Properties predicted by machine learning for possibly hypothetical materials (not simulated directly).

silver tetrathioarsenate (Ag3AsS4) (I-42m, no. 121), substitutional Si impurity at the As site
functional: ML-r2SCAN with HSE06 band edges
remark: further charges may be stable
charge-state transition level (0/1-) referenced to the VBM: 0.11 eV

monolayer ZrS2 on Sb(01-12)
functional: ML-r2SCAN+rVV10
unrelaxed separation energy per unit area: 0.37 J/m^2

glassy Ga26As20Sb28Te26 (at.%)
functional: ML-r2SCAN+D3
remark: a learned potential made the glass
predicted band gap excluding tail states: 1.20 eV

Mn6BGe (P4/mmm, no. 123)
functional: ML-DFT-r2SCAN
plasma energy: 2.75 eV